Ni interstitial migration in tetragonal NiTa (space group #123) (path: the easiest) was studied in ML-r2SCAN on a learned potential's paths, where its migration barrier equals 0.38 eV.